Approximate values: calculated results with some random noise added.

What does approximate HSE06 give for the association energy (energy cost of separating the pair) for neutral defects of an oxygen divacancy in α-quartz germanium oxide (P3<sub>1</sub>21)? 0.43 eV.
This section concerns the Ir Σ27(115) GB with interstitial B at site 1 and with S and Si substituting for Ir at the expanded and compressed sites respectively, whose segregation energy per defect in approximate r²SCAN (VASP, on a learned potential's structure, cutoff ev: 450, mesh ang: 32) is -1.84 eV.
Note on Si-site As at the junction of amorphous Ti<sub>0.50</sub>(Si,Ge)0.50 with Si<sub>0.5</sub>Ge<sub>0.5</sub> (sample no. 12, layer 3, site no. 2, local environment: 2 Ge, 2 Si): E<sub>seg</sub> (bulk → site) with approximate r²SCAN (VASP, relaxed) is about -0.50 eV.
[approximate r²SCAN+rVV10 with HSE06 band edges] The conduction band offset ΔE<sub>c</sub> (positive if lower in Ba<sub>3</sub>As<sub>2</sub>O<sub>8</sub>) for hexagonal ZnO(11-20) deposited on rhombohedral Ba<sub>3</sub>As<sub>2</sub>O<sub>8</sub>(0001) is -2.1 eV.
The association energy (energy cost of separating the pair) for neutral defects obtained with approximate HSE06 for a defect pair of a tantalum-on-hafnium substitution and an aluminum-on-hafnium substitution in ordered Hf<sub>0.5</sub>Zr<sub>0.5</sub>O<sub>2</sub> (Pc, long-range-ordered alloy) is about 3.8 eV.
Based on approximate r2SCAN, the impurity-vacancy binding energy (positive for attraction) for gold-vacancy-assisted migration of gold-site rhenium in gold (Au) (Fm-3m, fcc) is estimated at 0.1 eV.
We report the approximate HSE06 (Ansatz, unrelaxed) E<sub>seg</sub> (bulk → site) for the boron dopant replacing silicon at site 3 of atomic plane 3 (coordinated by 4 Si) at the interface between silicon and amorphous Ti<sub>0.50</sub>Si<sub>0.50</sub>, sample 7 as about -0.6 eV.
In approximate r2SCAN, the vacancy formation energy E<sub>f</sub> associated with niobium-vacancy-assisted migration of niobium-site indium in niobium metal (Nb) (Im-3m, bcc) is about 2.50 eV.
[approximate HSE06 + SOC] The E<sub>seg</sub> (bulk → site) for Ga_Si at the a-Ti<sub>0.50</sub>Si<sub>0.50</sub>/Si contact (sample 3, plane 1, site 4, neighbours: 4 Ti, 4 Si) is about -1.30 eV.
The value we adopt for the approximate HSE06 ε(2+/+) − E<sub>v</sub> of As on Si's site next to Cl on C's site in 4H-SiC (P63mc) is 1.93 eV.
The approximate r²SCAN+rVV10 with HSE06 band edges prediction for the conduction band offset ΔE<sub>c</sub> (positive if lower in LiZnP) of F-43m YNiBi(110) on F-43m LiZnP(110) is -0.9 eV.
[approximate r2SCAN] The three-dimensional migration energy for interstitial chlorine (Cl<sub>i</sub>) diffusion in boron monoarsenide (BAs) (F-43m, zinc-blende, q=+1) is about 1.98 eV.
Property: conduction band offset ΔE<sub>c</sub> (positive if lower in SmSI); system: R3m Sb2TeSe2(0001) on R-3m SmSI(0001) (remark: 4f levels left out); approximate r²SCAN+rVV10 with HSE06 band edges value: about -1.0 eV.
With approximate HSE06, the association energy (energy cost of separating the pair) for E<sub>F</sub> at the CBM for a defect pair of a substitutional tin atom and a substitutional platinum atom in c-elemental silicon is 0.36 eV.
Going by approximate r2SCAN, the ΔE<sub>seg</sub> (AlAs bulk → interface) for the Mg-on-Al or Mg-on-Ga substitutional defect at the interface of AlAs on (001) GaAs (impurity sheet density 1.56×10¹⁴ cm⁻²) should be -0.09 eV.
For boron substituted for germanium or silicon at the interface of Ge grown on Si(001) (impurity sheet density 1.69×10¹⁴ cm⁻²), the substitutional impurity energy in the bulk of the silicon, referenced to the principal interfacial site expected from approximate r2SCAN is about 0.34 eV.
The approximate r2SCAN data give the impurity energy in bulk Si<sub>0.75</sub>Ge<sub>0.25</sub> relative to bulk silicon for a substitutional C impurity (Ge or Si site) at the Si<sub>0.75</sub>Ge<sub>0.25</sub>-on-Si(001) interface (impurity sheet density 1.69×10¹⁴ cm⁻²) (remark: the alloy is an ordered stand-in) as 0.10 eV.
